Predictions of a model fitted to DFT for materials that may not exist (not first-principles results).

Within ML-r²SCAN+rVV10, monolayer TiS3 on Rh(111) is found to have an unrelaxed W_sep of 2.44 J m-2.

IrCrZr3LaO(111) surface (#69) was studied in ML-r2SCAN, where its surface energy σ equals 1.56 J m-2.

MgIn2Se4 in bilayer form was studied in ML-r²SCAN+rVV10 (remark: this method failed a lab check), where its work of adhesion equals 0.256 J m-2.

Within ML-r2SCAN, GaPdLa(101) surface (#62) is found to have a WF of 2.61 eV.